1L PbI2 supported on Ir(111) by ML-r2SCAN+rVV10 with HSE06 band edges (remark: this method failed a lab check) -> Schottky barrier height for electrons 0.38 eV
junction between K0.5Ag0.5NbO3 and Ca0.5Pb0.5SnO3 on a (001) Ba0.5Pb0.5TiO3 substrate by an ML model of a dielectric-dependent hybrid+SOC (remark: this method failed a lab check) -> conduction band offset (second layer relative to the first layer) 1.21 eV
Ba3SrMg4Sn8Se24 in Cm by ML-r2SCAN+rVV10 -> elastic shear modulus 17.5 GPa
Ba2AlSbS5 in Pnma by ML-r2SCAN+rVV10 (remark: without LO-TO splitting) -> highest Γ-point phonon frequency 489 1/cm
AlAs in F-43m, As vacancy by ML-HSE06 hybrid DFT (remark: further charges may be stable) -> acceptor level (0/-1) above Ev 1.48 eV
amorphous 75.7SnO2–18.3Al2O3–5.9ZnO (mol%) by ML-r2SCAN+rVV10 (remark: a learned potential made the glass) -> Young's modulus of elasticity 141 GPa
junction between β-In0.25Ga1.75O3 and β-Al1.25In0.25Ga0.5O3 on a (001) β-AlIn0.25Ga0.75O3 substrate by an ML model of a dielectric-dependent hybrid+SOC (remark: this method failed a lab check) -> conduction band offset (second layer relative to the first layer) 0.84 eV
1L WSSe (Se side down) supported on ZrSiTe by ML-r2SCAN+rVV10 -> Wad (unrelaxed) 0.29 J/m^2
RbTmO2(0001) (R-3m)/BaWO4(112) (I4_1/a) heterojunction by ML-r2SCAN+rVV10 with HSE06 band edges (remark: 4f levels left out) -> valence band offset (film relative to the substrate) 5.13 eV
amorphous 70.1SiO2–22.7B2O3–3.9Al2O3–3.2P2O5 (mol%) by ML-r2SCAN+rVV10 (remark: a learned potential made the glass) -> volumetric mass density 2.11 g/cm^3
Mg3O2S in Cm by ML-r2SCAN+rVV10 -> enthalpy of formation -2.46 eV/atom
BaAu2As2 in C2/m by ML-DFT (PBEsol) -> estimated bandgap 0.00 eV
amorphous Sb19Te81 by an ML model of a learned potential -> volumetric mass density 6.07 g/cm^3
Zr6ZnGa in P4/mmm by ML-r2SCAN meta-GGA -> bare plasma frequency ωpl 3.44 eV
NaAlSiO4·H2O in Pna2_1, (100)-oriented surface, from the bulk band edges by ML-r2SCAN meta-GGA -> VBM depth below vacuum 7.05 eV
Tl2EuCl4 in I4/mmm by ML-r2SCAN+rVV10 -> electron effective mass 0.47 m_0